Machine-learning estimates, not calculations

Compound  Symmetry  System  Method  Result
AlN  -  substitutional Sr on the Al site paired with substitutional C on the N site  ML-estimated DFT-HSE06  E_b (C(N)• + Sr(Al)• -> (C(N)-Sr(Al))••, positive means attraction) 2.07 eV
cassiterite (SnO₂)  -  F interstitial paired with substitutional Sb on the Sn site  estimated DFT-HSE06  E_b (Sb(Sn)• + Fᵢ′ -> (Sb(Sn)-Fᵢ)×, positive means attraction) 0.5 eV
cubic BAs  -  Cr interstitial paired with substitutional Ga on the B site  ML-estimated DFT-HSE06  E_b (neutral defects, positive means attraction) 0.13 eV
monoclinic HfO₂  -  substitutional Ni on the Hf site paired with substitutional Nb on the Hf site  ML-predicted DFT-HSE06  E_b (Nb(Hf)• + Ni(Hf)× -> (Nb(Hf)-Ni(Hf))•, positive means attraction) 0.15 eV
zinc-blende SiC  -  substitutional Ge on the Si site paired with substitutional B on the C site  surrogate DFT-HSE06  E_b (E_F at the VBM, positive means attraction) 0.19 eV
diamond cubic Si  Fd-3m  Pd on Si's site next to interstitial Fe  ML-predicted DFT-HSE06  E_b (Pd(Si)× + Feᵢ• -> (Pd(Si)-Feᵢ)•, positive means attraction) 0.71 eV
monoclinic ZrO₂  -  O interstitial paired with substitutional Sc on the Zr site  ML-estimated DFT-HSE06  E_b (Sc(Zr)′ + Oᵢ•• -> (Sc(Zr)-Oᵢ)•, positive means attraction) 0.83 eV
cubic In₂O₃  -  K interstitial paired with substitutional N on the O site  estimated DFT-HSE06  E_b (N(O)••• + Kᵢ• -> (N(O)-Kᵢ)••••, positive means attraction) -1.02 eV
2H-WSe2  P63/mmc  Cl on Se's site next to interstitial Na  surrogate DFT-HSE06  E_b (Cl(Se)× + Naᵢ• + e⁻ -> (Cl(Se)-Naᵢ)×, positive means attraction) 0.12 eV
β-Si3N4  P63/m  Ga on Si's site next to a vacancy of N  ML-estimated DFT-HSE06  E_b (neutral defects, positive means attraction) 4.08 eV
GaAs  -  substitutional Y on the Ga site paired with substitutional Se on the As site  surrogate DFT-HSE06  E_b (Se(As)• + Y(Ga)× -> (Se(As)-Y(Ga))•, positive means attraction) 0.21 eV
ZnO  -  substitutional Lu on the Zn site paired with substitutional F on the O site  estimated DFT-HSE06  E_b (neutral defects, positive means attraction) -0.59 eV